About these data: all values are estimated by a machine-learned model of the named method and are neither calculated nor measured. Some random noise has been added.

The ML-r2SCAN result for the work of separation of Re(0001) in contact with zircon-type YVO4(100) across an interface containing C at 0.86 monolayer coverage (remark: not checked against measurements) is 0.2 J/m².
Modelling the interface between Au(001) and rutile-type GeO2(100) containing 2.6e14 H atoms per square centimetre (remark: not checked against measurements) with ML-r2SCAN, one finds that the work of separation after relaxation is 0.1 J/m².
For an interface holding 4.6 atoms of B per square nanometre between Nb(110) and orthorhombic perovskite-type LaScO3(010) (remark: this method failed a lab check: a work of adhesion's change between two substrates), the work of adhesion (energy per area to part the interface into relaxed surfaces, leaving the impurity where the energy is lower) at the ML-r2SCAN+rVV10 level of theory is about 2.2 J/m².
For a layer of TiAl(101) on a substrate of MnP-type NiGe(111) with 9.8e14 C atoms per square centimetre sandwiched between them (remark: this method has passed no lab check, and failed one on pairs that react), ML-r2SCAN+rVV10 gives the relaxed separation work as about 2.2 J/m2.
Turning to a film of Rh(111) on CuAl2-type Ni2B(101) with 0.75 ML of Cr at the interface (remark: not checked against measurements), the ML-r2SCAN separation energy per unit area (after relaxation, impurity kept on the side that minimizes the energy) amounts to 4.3 J/m2.
Entry for W(110) deposited over 0.69 ML of H on Pd2Si(11-21) (Fe2P structure) (remark: not checked against measurements): ML-r2SCAN relaxed work of separation (impurity left on the energetically preferred surface) = 1.69 J/m².
Note that the ML-r2SCAN+rVV10 film-substrate work of separation (including relaxation, with the impurity remaining on the surface where it is more stable) for the interface between RuAl(110) and MnP-type NiGe(011) containing 9.1 B atoms per square nanometre (remark: this method has passed no lab check, and failed one on pairs that react) is about 2.94 J/m².
ML-r2SCAN+rVV10 | an interface holding B at a coverage of 1/3 ML between Cr(110) and VSi-ended V3Si(001) (A15 structure) (remark: this method has passed no lab check, and failed one on pairs that react) | relaxed interfacial work of separation | about 4.53 J/m2
We report the ML-r2SCAN relaxed work of separation (impurity left on the energetically preferred surface) for the In(101)/N-ended tungsten carbide-type TaN(0001) stack with 9.0e14 F atoms per square centimetre between the layers (remark: not checked against measurements) as about 1.58 J/m².
According to ML-r2SCAN, the relaxed separation work for YOF(0001) (rhombohedral oxyfluoride structure) coated with RuAl(110), with B at 0.19 monolayer coverage at the boundary (remark: not checked against measurements) equals about 0.5 J/m².
